Machine-learning estimates, not calculations

Calculations on the B_Al-La_Al complex in α-Al2O3 with ML-estimated HSE06 yield a binding energy evaluated at the valence band's top of 0.13 eV. With ML-estimated HSE06, we obtain for the N_O-Na_i complex in baddeleyite (ZrO2) (remark: shallow levels aren't counted) a thermodynamic +3/0 level above the valence band of 1.6 eV.